Predictions of a model fitted to DFT (not first-principles results).

ML-r2SCAN run on Pd10SnSb5 [I422, No. 97] finished: shear modulus = 26.8 GPa
ML-r2SCAN run on Pd8Ga2Sn [Immm] finished: plasma frequency = 4.89 eV
ML-r²SCAN+rVV10 run on Cu2CdSiS4 (010) with a Li (100) overlayer, coincidence cell 3 (remark: this method failed a lab check) finished: ideal work of separation = 1.10 J m⁻²
ML-HSE06 + SOC run on AlGaSb (Al content 37.5%)/AlSb heterojunction, pseudomorphic on InP(001) (remark: this method failed a lab check) finished: valence band offset ΔEv (positive if lower in the second layer) = 0.31 eV
ML-r²SCAN+rVV10 run on LaAgSeS [R-3m], (01-18) surface, from the bulk band edges finished: ionization potential = 5.29 eV
ML-r²SCAN+rVV10 run on P63/mmc LaSeF(0001) on Pmn21 Cu2CdSiS4(010) (remark: this method failed a lab check) finished: ideal work of separation = 0.42 J m⁻²
ML-r2SCAN run on Y2NiRh3(10-14) slab [R-3m, No. 166] finished: E_surf = 1.86 J m⁻²
ML-r2SCAN run on Al3O3(PO4) [P31m] finished: estimated band gap = 5.96 eV